A machine-learned model estimated all of the following values to approximate the stated functional; they are not calculations or measurements. Some random noise has been added.

In the case of Nb on Al's site next to interstitial C in α-Al2O3 (R-3c), the association energy (energy released on pairing) for neutral defects from ML-predicted DFT-HSE06 is about 5.2 eV.
Our ML-predicted DFT-r2SCAN estimate of the bulk-to-interface segregation energy for a single Pt interstitial at the plane of contact between Be and Si(110) (remark: an idealized interface) is -3.2 eV.
We consider a Si atom occupying an O lattice site adjacent to a native O interstitial (Si_O–O_i) in tetragonal GeO2, for which the ML-predicted DFT-HSE06 pairing energy (> 0 is attractive) for neutral defects is about 5.66 eV.
For the Mo(110)/NbB(010) boundary decorated with Cl at 12.0 atoms per nm² (remark: not checked against measurements), we find the ML-predicted DFT-r2SCAN work of adhesion (energy per area to part the interface into relaxed surfaces, leaving the impurity where the energy is lower) to be about 1.3 J/m2.
With exchange and correlation described by ML-predicted DFT-HSE06, the E_bind (positive if bound) for neutral pair from neutral constituents for a Be–P defect pair (Be_Ti–P_O) in anatase TiO2 (I41/amd, no. 141) is 3.29 eV.
We report the ML-predicted DFT-r2SCAN interface segregation energy (lowest-energy interface site minus semiconductor bulk site) for the Ti_i defect at the buried interface of a-Ta0.8Zr0.2O2.4-covered SiGe3(001) (remark: an idealized interface; a learned potential made the glass) as -2.71 eV.
Using ML-predicted DFT-HSE06, we find that the binding energy (positive if they attract) (between neutral defects) for the tellurium-hafnium pair (Te_O–Hf_i) in rutile (TiO2) is -1.08 eV.
Our ML-predicted DFT-r2SCAN estimate of the relaxed adhesion energy (work per area to split the interface, minimized over which surface keeps the impurity) for In(101) on Al-ended LiAlO2(101) with P at an areal density of 6.0 nm^-2 where the two meet (remark: not checked against measurements) is 0.97 J/m2.
Evaluating the segregation energy (negative when the best interface site is more stable than a site inside the semiconductor) for a substitutional Ge atom at the V3Sn (relaxed from COD 1540204)/Si(110) interface (remark: an idealized interface) with ML-predicted DFT-r2SCAN gives -0.2 eV.
As for a complex of chromium substituting for gallium and the vanadium interstitial in zincblende gallium(III) antimonide, the binding energy Eb for neutral defects (> 0 is attractive) with ML-predicted DFT-HSE06 comes out at about 2.7 eV.
The ML-predicted DFT-HSE06 data give the binding energy of the complex for neutral pair from neutral constituents (energy released on pairing) for the Ti_Ge-Cr_i associate in α-germanium as 2.02 eV.
Question: For the Sb-on-Si substitution at the interface that Si(100) forms with a-Ta0.9Nb0.1O2.5 (remark: an idealized interface; a learned potential made the glass), what is the best-site segregation energy in ML-predicted DFT-r2SCAN? Answer: -0.27 eV.
ML-predicted DFT-r2SCAN | the Ga/Ge(100) interface with a single Cr interstitial (remark: an idealized interface) | bulk-to-interface segregation energy | -1.6 eV
At the ML-predicted DFT-HSE06 level, the binding energy for neutral defects (positive = bound) for the (C_{i} + B_{i}) complex in α-SnO is about 1.65 eV.
Note that the ML-predicted DFT-HSE06 binding energy (positive if they attract) (between neutral defects) for Ca_Si-Pd_Si in diamond cubic Si (Fd-3m) is 1.9 eV.
Applied to a calcium substitutional complexed with a hydrogen substitutional in diamond cubic Si (Fd-3m, no. 227), ML-predicted DFT-HSE06 gives the E$_{b}$ (positive means attraction) for neutral defects as 3.3 eV.
In this work, the dopant segregation energy (positive if the dopant prefers the semiconductor interior to every interface site) for an extra N atom between lattice sites located at the Si(110)/TaV2 (relaxed from COD 1527465) boundary (remark: an idealized interface) at the ML-predicted DFT-r2SCAN level is -1.7 eV.
System: an interstitial Co atom added to the dopant-decorated vacancy BeV in Ge; functional: ML-predicted DFT-HSE06; incremental binding energy (separate cluster and interstitial minus the combined complex, all neutral): 3.1 eV.
